Estimates, from a fitted model

For each compound: ML-estimated direct band gap [electron volts]; ML-estimated average volume per atom [Å³ per atom]
In2MgTe4, 1.61 34.4
B0.23Al0.77P, 2.24 18.30
RuHgO2, 1.57 13.93
Ga4SnTe4, 1.16 29.4
Si0.096Ge0.882In0.0207Al0.0013, 0.86 22.7
Tl0.96Ag0.04Se, 0.89 28.4
GeS0.11Se0.89 (Pnma), 1.23 22.7
CrO6Sr3, 2.06 15.93